These calculated values have been blurred a little, so none is exact.

According to approximate r²SCAN (VASP, on a learned potential's structure, cutoff ev: 450, mesh ang: 32), the segregation energy per defect for a Σ17(223) grain boundary in Ir with H at interstitial site 2, C at interstitial site 3, substitutional N at the loose site and substitutional P at the tight site equals -1.44 eV.
Approximate PBE0 | the Ge_Al–Ge_Al center in α-Al2O3 | binding energy (positive if they attract) (Ge_Al(-1) + Ge_Al(+1) → Ge_Al–Ge_Al(0)) | 0.6 eV
According to approximate DFT (r2SCAN), the energy relative to the main interface site (in place of Ga, in the fourth atomic layer of GaSb) for the Ge-on-Ga substitutional defect at the interface of InAs on (001)-oriented GaSb (1.33·10¹⁴ at./cm²) equals -0.02 eV.
When diffusion of the C_O-Va_O complex in anatase TiO2 (neutral) is treated with approximate hybrid DFT (HSE06), the migration barrier (along [0 1 0]) is 1.70 eV.
Turning to Zn substituting for Ge or Si at the Ge/Si(110) heterointerface (0.8·10¹⁴ at./cm²), the approximate DFT (r2SCAN) segregation energy (from the interior of Ge) amounts to about 0.1 eV.
Approximate r²SCAN (VASP, unrelaxed) segregation energy from the bulk for the Si0.5Ge0.5/amorphous Ti0.50(Si,Ge)0.50 interface (sample 1) with As in place of Si at site 1 of layer 3 (neighboring atoms: 2 Ge and 2 Si): -0.38 eV.
Property: shift of the electron barrier; system: the Sn-on-Si substitution with 8 Ti and 1 Si neighbours in the film of the a-Ti0.50Si0.50-on-Si contact (site 11, sample 19); approximate r²SCAN (VASP, relaxed, spin orbit: False) value: about 0.05 eV.
Our approximate hybrid DFT (HSE06) estimate of the binding energy (positive if they attract) (Fermi level at the conduction band's bottom) for a vacancy of S next to a vacancy of S in 2H-WS2 (P63/mmc) (remark: v_S–v_S(-2) has its parts in two layers) is about -0.2 eV.
In the case of Ge migration by the interstitial mechanism in BN (P63/mmc, hexagonal, charge 0, unpaired electrons: 2), the migration barrier (within the (0 0 1) plane) from approximate hybrid DFT (HSE06) is 0.47 eV.
Going by approximate DFT (r2SCAN), the migration barrier (in all three dimensions) for diffusion of the Pt_Cu-Va_Cu complex in Cu should be about 1.0 eV.
Question: For the As_N–C_Ga center in GaN (remark: As_N–C_Ga(+5) may not be converged; As_N–C_Ga can rearrange into a lower defect), what is the metastable transition level below conduction band (+5/+4) in approximate hybrid DFT (HSE06)? Answer: 2.52 eV.
Modelling the Ge_Al–S_N center in AlN with approximate DFT (r2SCAN), one finds that the lowest energy found relative to the nearest pair (charge +2, 4.37 Å apart) is about -0.1 eV.
Property: electron barrier; system: a Zr(10-11) (P6_3/mmc)/BaCl2(101) (Pnma) Schottky contact (remark: this method failed a lab check: a barrier's change between two metals on one substrate); approximate r²SCAN+rVV10 with HSE06 band edges value: about 0.7 eV.
For C in place of Ge or Si at the interface of Si0.75Ge0.25 on Si(001) (1.69×10¹⁴ per cm²) (remark: the alloy is an ordered stand-in), the partition energy (inside Si0.75Ge0.25 less inside Si) at the approximate hybrid DFT (HSE06) level of theory is 0.2 eV.
